Nb10Se3S6(101) surface in P4/nmm
functional: ML-r2SCAN+D4
electron work function: 4.07 eV

a-Ge33Se26S41
functional: ML-r2SCAN with HSE06's shift
remark: a learned potential made the glass; this method failed a lab check
predicted Tauc gap: 1.92 eV

Pb4Sn3TiO12 (lead tin titanium oxide) in Cm
functional: ML-DFT (r2SCAN)
shear elastic modulus: 63 GPa

Mg4Ir7As6 (magnesium iridium arsenide) in Im-3m
functional: ML-DFT (r2SCAN)
ρ(300 K): 95 μΩ cm

Fe-Al compound Fe7Al8 in C2/m, (100) facet
functional: ML-DFT (r2SCAN)
electron work function: 4.23 eV

amorphous As20Ge11Bi69
functional: ML-r2SCAN+rVV10
remark: a learned potential made the glass
Young's modulus: 29.2 GPa

two-layer MnBi2Te4
functional: ML-r2SCAN+rVV10
remark: this method failed a lab check
reversible work of separation per unit interface area: 0.301 J m⁻²

NbSeRuGe in I-4m2
functional: ML-DFT (r2SCAN)
predicted band-gap energy: 0.00 eV